Machine-learning estimates, not calculations

Q: What does estimated r2SCAN give for the +2 state of Ca atom at an interstitial site in 4H-SiC?
A: The energy barrier for diffusion (excluding formation) is 2.33 eV.

Q: What does ML-DFT-HSE06 give for Sn substituting for Si adjacent to a vanadium interstitial defect in β-Si₃N₄?
A: The binding energy (positive if they attract) (Sn_Si(-2) + vanadium_i(0) → Sn_Si–vanadium_i(-2)) is 1.06 eV.

Q: What does ML-estimated HSE06 give for a nearest-neighbor pair of a Na_i interstitial and Nb replacing a Ga atom in cubic GaAs?
A: The binding energy (positive if they attract) (Nb_Ga(0) + Na_i(+1) → Nb_Ga–Na_i(+1)) is 0.22 eV.

Task: estimate the surrogate DFT-HSE06 result for a pair made of interstitial vanadium and a sulfur substitutional on oxygen in periclase (magnesia).
Answer: pair binding energy (isolated defects minus complex) for (S(O)–vanadium(i))⁺² formed from S(O)⁰ + vanadium(i)⁺² 0.25 eV

Task: estimate the ML-estimated HSE06 result for substitutional W on the Hf site adjacent to the Be-on-Hf substitution in monoclinic HfO2 (space group P21/c).
Answer: complex binding energy with E_F at the conduction band's bottom -0.52 eV

Q: What does ML-predicted HSE06 give for a nearest-neighbor pair of interstitial N and O on the S site in 2H-MoS2 (space group P63/mmc)?
A: The complex binding energy, O_S(0) + N_i(-1) → O_S–N_i(-1) is 0.48 eV.

Task: estimate the estimated HSE06 result for a Na_Sn substitution beside a Ca_Sn substitution in rutile SnO2 (space group P42/mnm).
Answer: stabilization energy of the pair in Ca_Sn(0) + Na_Sn(0) → Ca_Sn–Na_Sn(0) 2.11 eV

Q: What does ML-estimated HSE06 give for Ag on Si's site next to interstitial Li in Si-I (remark: shallow levels aren't counted)?
A: The E(0/-1) − E_VBM is 0.77 eV.